formula; space group; functional; remark; maximum zone-center phonon frequency (no LO-TO splitting) [cm-1]
rhombohedral AlGeSe; #166; ML-r2SCAN+rVV10; without LO-TO splitting; 423
orthorhombic Pb₃GeO₄; #31; ML-r2SCANh; without LO-TO splitting; 692
triclinic Ir₁₇W₃O₃₄; #1; ML-r2SCAN+U; without LO-TO splitting; 785
orthorhombic Ba₃Nb₃Ag₄Au₂S₁₂; #33; ML-r2SCAN+rVV10; without LO-TO splitting; 445
Cu2Nb2O7; Cm; ML-r²SCAN; without LO-TO splitting; 886
monoclinic Li₂Se; #12; ML-r2SCAN+rVV10; without LO-TO splitting; 424
V2Cu3As3Se6S6; P21/m; ML-r²SCAN; without LO-TO splitting; 426
zinc blende CaSe; -; ML-r2SCAN+rVV10; without LO-TO splitting; 203
monoclinic BaNbAlSF₄; #4; ML-r²SCAN; without LO-TO splitting; 629
rhombohedral Ag₂Al₃; #148; ML-r²SCAN; without LO-TO splitting; 321
La5AgTe8; I-4; ML-r2SCAN+rVV10; without LO-TO splitting; 142
cubic Mn₃Cr₂Ge₃O₁₂; #230; ML-r2SCAN+U; without LO-TO splitting; 844
orthorhombic N₂₄H₂₀BCs; #39; ML-r2SCAN+rVV10; without LO-TO splitting; 3738
Mg7I8; Cm; ML-r2SCAN+D4; without LO-TO splitting; 322
monoclinic CoNiB₂; #11; ML-r²SCAN; without LO-TO splitting; 775
trigonal YScTeSe₆; #163; ML-r²SCAN; without LO-TO splitting; 257